A fitted model's guesses for known or invented materials:

When Rh3In7 (C2/m) is calculated with ML-r2SCAN, the resistivity times mean free path is 20 ×10⁻¹⁶ Ω m².
When a Hg-on-Te antisite in mercury beryllium telluride (Hg₃BeTe₄) (No. 121) (at the defect's most favorable μ limit) is calculated with ML-r²SCAN+rVV10 with HSE06 band edges (remark: further charges may be stable), the formation energy with Fermi level at valence band top (charge -1) is 2.3 eV.
When intermetallic PtMg₂Zn (No. 59) is calculated with ML-r2SCAN, the unscreened plasma energy of free electrons is 6.8 eV.
We ran ML-r²SCAN+rVV10 shifted to the HSE06 gap on W₃Se₄S₂ (No. 156) and found that its refractive index at 589 nm (along c) is 3.1.
We ran ML-r2SCAN on sodium rhodium phosphide (Na₂Rh₆P) (No. 225) and found that its states at Fermi level is 0.8 per eV per atom.
We ran ML-r2SCAN on calcium rhodium silicide (Ca₂RhSi₃) (No. 20) and found that its volume is 19 Å³ per atom.
When barium plutonium telluride (BaPu₃Te₃) (No. 71) is calculated with ML-r²SCAN+rVV10, the net moment is 1.63 μB per atom.
When Cu2Al2Te3S (C2) is calculated with ML-HSE06, the estimated band gap with spin-orbit coupling is 2.0 eV.